Approximate values: calculated results with some random noise added.

Within approximate r2SCAN+rVV10, the W<sub>sep</sub> for the Ni(001)–VC(001) interface comes to about 3.8 J/m2.
Applied to P42/mnm MnF2(100) on F-43m GaAs(110), approximate r2SCAN+rVV10 gives the W<sub>sep</sub> as 0.5 J/m2.
With approximate r2SCAN+rVV10, the W<sub>sep</sub> for Ta<sub>5</sub>N<sub>6</sub>(0001) on top of FeNi<sub>3</sub>(111) is about 3.64 J/m2.
Here the W<sub>sep</sub> for NiTe<sub>2</sub>(0001) on top of Cu<sub>2</sub>CdSiSe<sub>4</sub>(010) (remark: this method failed a lab check: work of separation) is given by approximate r2SCAN+rVV10 as about 0.55 J/m2.
If you need the W<sub>sep</sub> for GdNbO<sub>4</sub>(110) on top of CdTe(110), approximate r2SCAN+rVV10 gives 0.29 J/m2.
Method: approximate r2SCAN+rVV10; property: W<sub>sep</sub>; structure: Cu<sub>2</sub>ZnSiS<sub>4</sub>(010) on top of V<sub>2</sub>O<sub>5</sub>(001); value: 0.40 J/m2.
Note on TiO<sub>2</sub>(110) (P4<sub>2</sub>/mnm) on top of RbIO<sub>3</sub>(11-20): W<sub>sep</sub> with approximate r2SCAN+rVV10 is about 0.7 J/m2.
Based on approximate r2SCAN+rVV10, the W<sub>sep</sub> for HfSiO<sub>4</sub>(101) on top of Cu<sub>2</sub>WS<sub>4</sub>(001) is estimated at about 0.4 J/m2.
Within the approximate r2SCAN+rVV10 approximation, the W<sub>sep</sub> for Au(111) on Ca-ended CaSnO3(010) (orthorhombic perovskite structure) (remark: this method failed a lab check: a work of adhesion's change between two substrates) takes the value about 0.5 J/m2.
